Bi2Be10Te7 [P21], (100) surface by ML-r2SCAN+rVV10 -> VBM depth below vacuum 4.95 eV
trigonal Co6V2O9 [P-31c], (20-21) surface plane by ML-r²SCAN -> VBM depth below vacuum 3.80 eV